Approximate values: calculated results with some random noise added.

Approximate DFT-HSE06 puts the binding energy (Fermi level at the valence band maximum, > 0 is attractive) for an As_Si-O_i pair in 4H-silicon carbide at about -0.37 eV.
Approximate DFT-r2SCAN | migration of the F_O–V_O pair in monoclinic zirconia (q = +1) | three-dimensional diffusion barrier (upper limit) | about 3.0 eV
Next is interstitial Cl diffusion in zinc-blende ZnSe (q = +1), where approximate DFT-r2SCAN puts the migration barrier for 3D diffusion at 0.76 eV.
When a N_O-H_i pair in wurtzite zinc oxide (#186) is treated with approximate DFT-HSE06, the binding energy (neutral pair from neutral constituents, > 0 is attractive) is 3.1 eV.
This section concerns Au migration by the vacancy mechanism in TiSi2 (Fddd, C54, on Ti's site, paired with a vacancy of Ti), whose energy of the highest-lying transition state in which the impurity atom moves in approximate DFT-r2SCAN is 1.2 eV.
Using approximate DFT-r2SCAN, we find that the energy difference ΔE (Si site in the 2nd Si0.5Ge0.5 atomic plane minus main interfacial site) for Mg in place of Ge or Si at the interface of Si0.5Ge0.5 on Si(111) (1.95×10¹⁴ per cm²) (remark: the alloy is an ordered stand-in) is about -0.01 eV.
The approximate PBE0 number for the binding energy ((Hf_Al-V_N)^{-} from Hf_Al^{0} + V_N^{-}, > 0 is attractive) of a Hf_Al-V_N pair in wurtzite aluminum nitride is 3.08 eV.
We consider the In0.25Ga0.75As/GaAs(001) heterojunction with an interfacial N_As defect (at a coverage of 1.56 × 10¹⁴ atoms cm⁻²), for which the approximate DFT-HSE06 interfacial segregation energy relative to bulk GaAs is -0.2 eV.
If you need the energy on the P site in the fourth atomic layer of InP relative to the main interface site for C_As or C_P at the In0.5Al0.5As/InP(001) interface (at a coverage of 1.43 × 10¹⁴ atoms cm⁻²), approximate DFT-r2SCAN gives 0.24 eV.
For a system consisting of Li as an interstitial at the interface of Si on Si0.75Ge0.25(001) (0.83×10¹⁴ per cm²) (remark: the alloy is an ordered stand-in), the approximate DFT-r2SCAN segregation energy from bulk Si is 0.0 eV.
With approximate HSE06+SOC, the ΔE_seg (bulk reference) for As for Si in the film (site 8, with 4 Ti and 5 Si as neighbours) at a contact of amorphous Ti0.50Si0.50 on Si, wide sample 4 is -1.13 eV.
The approximate DFT-HSE06 metastable (4+/3+) CTL below the CBM for a Be_Al-C_N pair in 2H-aluminum nitride (remark: Be_Al–C_N(+4) may not be converged) is about 4.50 eV.
Evaluating the relative energy when substituting for Si in the bulk-like region of Si (main interface site = 0) for substitutional S on Ge or Si sites at the Si0.75Ge0.25/Si(001) interface (at a coverage of 1.69 × 10¹⁴ atoms cm⁻²) (remark: the alloy is an ordered stand-in) with approximate DFT-r2SCAN gives about 0.09 eV.
Checked the approximate r²SCAN with HSE06 band edges p-type Schottky barrier height for the Mo/CdZnTe2(110) metal-semiconductor junction (remark: this method failed a lab check: a barrier's change between two contacts on one III–V crystal; this method failed a lab check: a barrier's change between two nitrides or other such compounds on Si or Ge) and got about 0.97 eV.
For the migration barrier in the (0 0 1) plane for interstitial Hf diffusion in tetragonal tin monoxide (q = +2) (remark: r2SCAN's barrier changed by +0.37 eV from the smaller supercell to the larger, so it may not be converged in the cell's size; In r2SCAN a form with the displaced host atom further from the guest, or the host further rearranged, lies up to 0.5 eV below the lowest compact form), the approximate DFT-r2SCAN value is 2.06 eV.
Property: interfacial segregation energy relative to bulk In0.5Ga0.5P; system: Be substituting for Al, Ga or In at the In0.5Al0.5P/In0.5Ga0.5P(001) interface (at a coverage of 1.55 × 10¹⁴ atoms cm⁻²); approximate DFT-r2SCAN value: about 0.02 eV.
The predicted lowest site segregation energy ΔE_seg for K in Rh at 900 K, using approximate DFT-r2SCAN, is about -1.99 eV.
Going by approximate DFT-HSE06, the binding energy (neutral pair from neutral constituents, > 0 is attractive) for Al on Ga's site next to interstitial Li in wurtzite GaN (P63mc) should be 0.05 eV.
